ScP (scandium monophosphide) (P63/mmc), (10-10) slab; an ML model of the study of adsorption in HSE06+D4 (starting from r2SCAN+rVV10's structures); hydrogen adsorption energy E_ads at the HSE06-D4 level -0.02 eV
AlCLaRu2(112) (Cmcm); an ML model of the study of adsorption in HSE06+D4 (starting from r2SCAN's structures); adsorption energy E_ads of OH calculated using HSE06 with the D4 dispersion correction -1.63 eV
CoIn2(102) (I-42m); an ML model of the study of adsorption in HSE06+D4 (starting from r2SCAN's structures); hydrogen adsorption energy E_ads at the HSE06-D4 level -0.52 eV
Ti2V2Ni (I4/mmm), (001) surface; an ML model of the study of adsorption in HSE06+D4 (starting from r2SCAN's structures); fluorine adsorption energy E_ads at the HSE06-D4 level -2.55 eV